# Neural-network predictions for possibly hypothetical materials (not simulated directly)

| Crystal | Symmetry | System | Method | Remark | Result |
|---|---|---|---|---|---|
| Rb2Zn3F8 | C2/m | - | ML-r2SCAN shifted to the HSE06 gap | - | predicted onset above band gap 1.053 eV |
| Ba2TiCl8 | #12 | - | ML-r2SCAN shifted to the HSE06 gap | - | direct absorption at 589 nm 0.0 per μm |
| CaGa2Se4 | #164 | - | ML-HSE06 | - | predicted least direct gap with spin-orbit coupling 0.84 eV |
| Fr2SeOF4 | Cmcm | - | ML-r²SCAN | - | density 5.62 g/cm³ |
| SrPd2AuGe | P4/nmm | - | ML-r²SCAN | - | rms Fermi velocity 6.04 ×10⁵ m/s |
| CaMg2N2(10-11) [P-3m1]/SnO2(101) [P42/mnm] | - | - | ML-r2SCAN+rVV10 | - | interface dipole -2.75 eV |
| amorphous Co0.87B0.1P0.03 | - | - | ML-r²SCAN | a learned potential made the glass | mean coordination 12.3 |
| Sn8Bi7Te9 | P-4m2 | - | ML-r²SCAN | - | states at Fermi level 0.313 per eV per atom |
| Pd11Ru | #71 | - | ML-r²SCAN | - | permittivity at 633 nm (ε1) -19.6 |
| Ca2LaNbN4 | #31 | - | ML-r²SCAN | - | transverse sound speed 2.34 km/s |
| Ag3BiCa2O6 | #69 | temperature: 300 K | ML-r²SCAN | - | median lifetime (heat carriers) 18.6 ps |
| Ba2CaCu2 | #127 | - | ML-r²SCAN | - | unscreened plasma energy of free electrons 2.37 eV |
| C26H39Cl2N2O4Y | #5 | - | ML-r2SCAN+rVV10 and HSE06 | - | ionic permittivity 1.12 |
| HfRh3 on AlN(10-10) | - | - | ML-r2SCAN with HSE06 band edges | this method failed a lab check | hole barrier 2.71 eV |
| LaAuGaSn2 | #107 | - | ML-r²SCAN | - | colour CIELAB (L*) 82.8 |
| HfSc4O | #15 | - | ML-r²SCAN | - | interband ε2 (2 eV) 18.3 |
| CdFe2V3(PO4)6 | #1 | - | ML-r2SCAN+U | - | distance to the next conduction band of its spin 0.02 eV |
| Ge4Sc3S8 | #12 | - | ML-r²SCAN | - | reflectance (550 nm) 36.8 % |
| Rh2HfGe | #139 | - | ML-r²SCAN | - | elastic constant (C33) 328 GPa |
| ZrRu2 | #227 | - | ML-r²SCAN | - | sunlight absorbed by an opaque piece 30.8 % |
| NiPt3B | #12 | - | ML-r²SCAN | - | elastic constant (C33) 312 GPa |
| HoTi7VNi3Sn | #11 | - | ML-r²SCAN | 4f moments left out | largest spin moment within a sphere 1.52 μB |
| CuScAlO4 | P2/c | - | ML-r²SCAN | - | highest longitudinal phonon frequency at gamma 776 cm-1 |
| CsNa4AgTe8 | #65 | - | ML-r2SCAN + SOC | - | valence spin splitting 0.00 meV |
| Zn3CrN4 | #121 | - | ML-r²SCAN | - | size of hydrostatic d 0.06 pC/N |
| KRhO2 | #164 | - | ML-r2SCAN shifted to the HSE06 gap | - | refractive index at 589 nm (along c) 2.10 |
| Ca2Pd2Pt4P | I4/mmm | - | ML-r²SCAN | - | permittivity at 633 nm (ε2) 16.9 |
| RbZrF5 | #64 | - | ML-r²SCAN | - | reflectance below the gap 0.0422 |
| BN(0001) [P63/mmc]/SrTiO3(100) [Pm-3m] junction, coincidence cell 2 | - | - | ML-r2SCAN+rVV10 with HSE06 band edges | - | conduction offset (film less substrate) 2.47 eV |
| BaYPPd4N3 | #123 | - | ML-r²SCAN | - | permittivity at 633 nm (ε1) 2.6 |
| ordered MoAs0.25P0.75 | #25 | - | ML-r²SCAN | - | rms Fermi velocity 3.90 ×10⁵ m/s |
| Mg3MnBeSe4S | #162 | temperature: 300 K | ML-r²SCAN | - | lattice thermal diffusivity 1.55 mm²/s |